Surrogate-model predictions

When Cmc21 Mg2PN3(100) on Cmc21 Si2N2O(100) is calculated with ML-r2SCAN+rVV10, the work of separation is 0.92 J m-2. When R-3m AgScO2(0001) on P-31m PbSb2O6(11-20) is calculated with ML-r2SCAN+rVV10, the work of separation is 1.1 J m-2. We ran ML-r2SCAN+rVV10 on boron phosphide (110) on top of ilmenite-type calcium stannate (10-14) and found that its work of separation is 1.97 J m-2. We ran ML-r2SCAN+rVV10 on PaAs2(001) on top of SrNbO3(010) and found that its work of separation is 1.8 J m-2. When aluminum(111)/zirconia(111) (baddeleyite type) is calculated with ML-r2SCAN+rVV10 (remark: this method failed a lab check: a work of adhesion's change between two substrates), the work of separation is 1.15 J m-2. We ran ML-r2SCAN+rVV10 on copper(100) on top of RbTbSe2(10-14) (remark: this method failed a lab check: work of separation) and found that its work of separation is 0.93 J m-2. We ran ML-r2SCAN+rVV10 on P4/mmm NbRu(111) on P4mm PbTiO3(210) (remark: this method failed a lab check: work of separation) and found that its work of separation is 2.41 J m-2. We ran ML-r2SCAN+rVV10 on P4/mbm Hf3Si2(111) on Pm-3m NbIr3(100) and found that its work of separation is 5.28 J m-2. We ran ML-r2SCAN+rVV10 on ZrPtGe(101) on top of zirconium trialuminide (001) and found that its work of separation is 3.27 J m-2. We ran ML-r2SCAN+rVV10 on tantalum dioxide (101) on top of ScAlN2(100) [wurtzite (11-20)] (remark: this method failed a lab check: work of separation) and found that its work of separation is 2.79 J m-2. We ran ML-r2SCAN+rVV10 on Amm2 KNbO3(100) on Fd-3m Si(110) and found that its work of separation is 0.9 J m-2. We ran ML-r2SCAN+rVV10 on TiGa3(001) on top of tin monoxide (001) (remark: this method failed a lab check: work of separation) and found that its work of separation is 1.5 J m-2.